Values estimated by a neural network for known or invented materials (not simulated directly).

| Compound | Symmetry | Theory | Remark | Result |
|---|---|---|---|---|
| scandium hafnium copper germanide (ScHfCu2Ge2) | #156 | ML-PBEsol | - | formation enthalpy -0.60 eV/atom |
| BiAlO3/K0.5Ag0.5SbO3 on BaSn0.75Ge0.25O3(001) | - | an ML model of a dielectric-dependent hybrid + spin-orbit coupling | this method failed a lab check | conduction band step from BiAlO3 to K0.5Ag0.5SbO3 -1.60 eV |
| ML BiOBr contacted by Ir(111) | - | ML-r2SCAN+rVV10 with HSE06 band edges | this method failed a lab check | n-type Schottky barrier height 0.02 eV |
| F-43m ZnSe(111)A/R-3m TlErS2(0001) | - | ML-r2SCAN+rVV10 with HSE06 band edges | 4f levels left out | valence band step from TlErS2 to ZnSe -0.94 eV |